Surrogate-model predictions

formula	functional	remark	result
Cu(111) coating on Si-ended RuSi(111)	ML-predicted r2SCAN+rVV10	this method has passed no lab check, and failed one on pairs that react	interfacial cleavage energy 3.16 J m⁻²
Fm$\bar{3}$m VN(100) covered by P6$_{3}$/mmc Cr$_{2}$AlC(10$\bar{1}$0)	ML-predicted r2SCAN+rVV10	-	work of separation (WoS) 1.41 J m⁻²
Cmc2$_{1}$ Si$_{2}$N$_{2}$O(110) covered by P$\bar{3}$m1 Ta$_{2}$C(10$\bar{1}$0)	ML-predicted r2SCAN+rVV10	this method failed a lab check: work of separation	work of separation (WoS) 3.2 J m⁻²
Cu2ZnGeS4(001) deposited on KLaO2(10-14)	ML-predicted r2SCAN+rVV10	-	work of separation (WoS) 0.91 J m⁻²
P4/mmm CoPt(101) covered by Pm$\bar{3}$m LaSn$_{3}$(100)	ML-predicted r2SCAN+rVV10	-	work of separation (WoS) 2.81 J m⁻²
I4/mmm Mn$_{2}$Au(001) covered by P6$_{3}$/mmc Os(0001)	ML-predicted r2SCAN+rVV10	-	work of separation (WoS) 4.35 J m⁻²
R$\bar{3}$m RbSmO$_{2}$(0001) covered by Cmcm ZrSi$_{2}$(010)	ML-predicted r2SCAN+rVV10	this method failed a lab check: work of separation	work of separation (WoS) 0.44 J m⁻²
Zn(0001) coating on Ni$_{2}$Si(100)	ML-predicted r2SCAN+rVV10	this method has passed no lab check, and failed one on pairs that react	interfacial cleavage energy 2.59 J m⁻²
Fm-3m ZrB12(110) on Pna21 MgSiN2(010)	ML-predicted r2SCAN+rVV10	this method failed a lab check: work of separation	work of separation (WoS) 3.08 J m⁻²
P$\bar{3}$1c Ti$_{3}$O(0001) covered by P6$_{3}$/mmc Tc(0001)	ML-predicted r2SCAN+rVV10	-	work of separation (WoS) 5.33 J m⁻²
P6$_{3}$/mmc AgAlO$_{2}$(10$\bar{1}$0) covered by F$\bar{4}$3m GaSb(110)	ML-predicted r2SCAN+rVV10	-	work of separation (WoS) 0.81 J m⁻²
Fm$\bar{3}$m PtIn$_{2}$(111) covered by P6$_{3}$/mmc Ti$_{2}$GaC(0001)	ML-predicted r2SCAN+rVV10	-	work of separation (WoS) 2.94 J m⁻²
Zn(0001) coating on Pt-ended PtCoO$_{2}$(0001)	ML-predicted r2SCAN+rVV10	this method has passed no lab check, and failed one on pairs that react	interfacial cleavage energy 3.96 J m⁻²
P6$_{3}$/mmc Zn(0001) covered by Pm$\bar{3}$m BaMoO$_{3}$(111)	ML-predicted r2SCAN+rVV10	-	work of separation (WoS) 1.96 J m⁻²
C2/c LaNbO$_{4}$(110) covered by P6$_{3}$/mmc WSe$_{2}$(0001)	ML-predicted r2SCAN+rVV10	-	work of separation (WoS) 0.39 J m⁻²
P4$_{2}$/mnm TaO$_{2}$(110) covered by P2$_{1}$/m Ta$_{2}$Se$_{3}$(10$\bar{1}$)	ML-predicted r2SCAN+rVV10	-	work of separation (WoS) 0.56 J m⁻²
Fm$\bar{3}$m Cs$_{2}$TeBr$_{6}$(111) covered by P$\bar{3}$m1 Sb$_{2}$Te(0001)	ML-predicted r2SCAN+rVV10	this method failed a lab check: work of separation	work of separation (WoS) 0.22 J m⁻²
R$\bar{3}$m Ca$_{2}$Pt$_{3}$O$_{8}$(0001) covered by Pmn2$_{1}$ WTe$_{2}$(001)	ML-predicted r2SCAN+rVV10	this method failed a lab check: work of separation	work of separation (WoS) 0.45 J m⁻²
Nb(110) on Ni2Si(100) (Co2Si structure)	ML-predicted r2SCAN+rVV10	this method has passed no lab check, and failed one on pairs that react	interfacial cleavage energy 4.15 J m⁻²
I$\bar{4}$3d Y$_{2}$C$_{3}$(110) covered by Fm$\bar{3}$m Co$_{2}$MnGa(110)	ML-predicted r2SCAN+rVV10	-	work of separation (WoS) 2.74 J m⁻²
I4$_{1}$/amd WB(001) covered by I4/mmm La$_{2}$BiO$_{2}$(103)	ML-predicted r2SCAN+rVV10	-	work of separation (WoS) 1.59 J m⁻²
Cu(001) on Nb-ended NbB2(0001) (aluminium diboride structure)	ML-predicted r2SCAN+rVV10	this method has passed no lab check, and failed one on pairs that react	interfacial cleavage energy 4.55 J m⁻²
P2$_{1}$3 RhSi(110) covered by Pmmn RuB$_{2}$(100)	ML-predicted r2SCAN+rVV10	-	work of separation (WoS) 2.99 J m⁻²
Pm$\bar{3}$m PrHg(110) covered by Fd$\bar{3}$m LaRu$_{2}$(111)	ML-predicted r2SCAN+rVV10	-	work of separation (WoS) 2.37 J m⁻²
Fddd RuGa$_{2}$(001) covered by Fm$\bar{3}$m Co$_{2}$MnAl(111)	ML-predicted r2SCAN+rVV10	this method failed a lab check: work of separation	work of separation (WoS) 3.64 J m⁻²
Pnnm NiSb$_{2}$(010) covered by Pm$\bar{3}$m LaPd$_{3}$(100)	ML-predicted r2SCAN+rVV10	-	work of separation (WoS) 2.5 J m⁻²
P$\bar{3}$m1 Er$_{2}$O$_{2}$Se(0001) covered by Fm$\bar{3}$m Pd(110)	ML-predicted r2SCAN+rVV10	this method failed a lab check: work of separation	work of separation (WoS) 1.45 J m⁻²
F$\bar{4}$3m GaSb(100) covered by C2/m CuAl(001)	ML-predicted r2SCAN+rVV10	this method failed a lab check: work of separation	work of separation (WoS) 1.7 J m⁻²
Fm$\bar{3}$m Pt(111) covered by P4/mmm MnAl(001)	ML-predicted r2SCAN+rVV10	-	work of separation (WoS) 5.14 J m⁻²
R$\bar{3}$ Pd$_{20}$Te$_{7}$(11$\bar{2}$0) covered by I4/mcm Ta$_{2}$Ni(211)	ML-predicted r2SCAN+rVV10	-	work of separation (WoS) 4.28 J m⁻²
Pm-3m ScAl3(110) on Pmmn Cu3Ge(100)	ML-predicted r2SCAN+rVV10	-	work of separation (WoS) 2.48 J m⁻²
Cmc2$_{1}$ Si$_{2}$N$_{2}$O(110) covered by P6/mmm LaZn$_{5}$(0001)	ML-predicted r2SCAN+rVV10	this method failed a lab check: work of separation	work of separation (WoS) 2.03 J m⁻²